Zr0.8Nb0.2O2.1/1L-MoS2 by ML-r2SCAN with hybrid band edges (remark: a learned potential made the glass; this method failed a lab check) -> CBO (Zr0.8Nb0.2O2.1 relative to MoS2) 1.3 eV
NiV2LiB2O9 [P4/mmm] by ML-HSE -> electronic contribution to the dielectric constant 4.6
TiO(SeO4) [Pnma], (100) surface by ML-r2SCAN+rVV10 -> ionization potential 8.8 eV
Ta2FeS6 [C2/m], neutral vacant iron site (Vac_Fe), Fe-rich by ML-r2SCAN+rVV10 -> defect formation energy 2.0 eV
Co2YSr3O8 [P4mm] by ML-r²SCAN -> shear modulus μ 78 GPa
ThYAsTe2 [P21/m], gallium substitutional on tellurium (Ga_Te) by ML-r2SCAN+rVV10 with HSE06 band edges (remark: further charges may be stable) -> transition level ε(+1/0) measured from the VBM 0.6 eV
Rb2HgSiTe4 [I-42m] by ML-HSE -> E_form -0.6 eV/atom
RhRa4Cl4 [P4/mmm] by ML-r2SCAN+rVV10 -> E_form -2.0 eV/atom
amorphous Hf60Al29Mg11 oxide by ML-r2SCAN with HSE06's shift (remark: a learned potential made the glass; this method failed a lab check) -> estimated optical band gap (Tauc) 5.7 eV
Li3BN2 [P21/c], O on N's site by ML-HSE (remark: further charges may be stable) -> transition level ε(+1/0) measured from the VBM 3.4 eV
rhenium in platinum at 900 K by ML-r²SCAN -> free energy of grain boundary segregation 0.0 eV
hexagonal gadolinium indate, In–Gd antisite pair, charge: 0 by ML-r²SCAN -> formation energy of a close antisite pair 1.3 eV
magnesium silicon oxynitride glass (Si/(Mg+Si) = 0.27, N/(N+O) = 0.06) by ML-r2SCAN+rVV10 (remark: a learned potential made the glass) -> elastic modulus (E) 120 GPa
hexagonal NbN (10-10) on top of foordite SnNb2O6 (001) by ML-r2SCAN+rVV10 (remark: this method failed a lab check) -> ideal work of separation (W_sep) 1.0 J/m^2
In2Ge3N4 [R-3m] by ML-r²SCAN (remark: without LO-TO splitting) -> ω_max(Γ) 667 cm-1
FeAs2O [Pmc21] by ML-r2SCAN+rVV10 (remark: without LO-TO splitting) -> ω_max(Γ) 548 cm-1